Task: estimate the ML-DFT (r2SCAN) result for Sc21Rh7I36Cl12 (R-3).
Answer: isochoric specific heat at 298 K 0.272 J/(g K)

Task: estimate the ML-DFT (r2SCAN) result for orthorhombic As₄Cd₅Rb₂ (Cmcm, #63).
Answer: isochoric specific heat at 298 K 0.257 J/(g K)

Q: What does ML-r2SCAN+rVV10 give for cubic BiNaSr (F-43m, #216)?
A: The isochoric specific heat at 298 K is 0.230 J/(g K).

Q: What does ML-r2SCAN+U give for rhombohedral AlFe₃O₈Zn₂ (R-3m, #166)?
A: The isochoric specific heat at 298 K is 0.574 J/(g K).

Q: What does ML-DFT (r2SCAN) give for Ru2Sn3 (P4132)?
A: The isochoric specific heat at 298 K is 0.212 J/(g K).

Task: estimate the ML-r2SCAN+rVV10 result for triclinic B₃F₄H₁₂P₃ (P1, #1).
Answer: isochoric specific heat at 298 K 1.20 J/(g K)

Task: estimate the ML-DFT (r2SCAN) result for BaDy6Cu6Sb8P2 (P3).
Answer: isochoric specific heat at 298 K 0.218 J/(g K)

Task: estimate the ML-DFT (r2SCAN) result for orthorhombic CaMnOS (Cmc2₁, #36).
Answer: isochoric specific heat at 298 K 0.611 J/(g K)